Estimates, from a fitted model

ML-estimated band gap [electronvolts]:
Bi₂CrO₆ 1.71
Sn₀.₁₅Si₀.₈₅ 0.79
Mn₀.₂₅Ge₀.₇₅Te 0.62
SnH5CI2.88Br0.12N2 1.56
Ga₁.₇In₀.₃MgSe₄ 2.74
MgCo₀.₇Rh₁.₃O₄ 2.08
Tb₃W(BrO₂)₃ 3.23
SrCaPO 1.85
Mn0.6Zn0.4SiN2 3.70
K₃.₈₄Rb₀.₁₆Hf₃Se₁₄ 1.96
Li₃In₃Mo₂Se₄S₆ 1.98
Rb₂NaAs 0.67
Te₀.₉₇Se₀.₀₃O₂ (No. 96) 3.60
Sc3Fe3MoS11 0.92
Ho2Se3 2.01
CsCdSe3Sb 1.84
Tb(KTe)3 2.14
Eu₀.₉₆K₀.₀₄Se 2.15
Ba2Zn0.2B2S2.08O3.12 4.24
Sr2YGaTe5 1.16
BaCaGd2O5 (Pnma) 4.88
Zn₀.₉₅Hg₀.₀₅S 3.22
KH2Br3O9 5.19
KGa₀.₄₁In₀.₅₉Ge₂ 0.86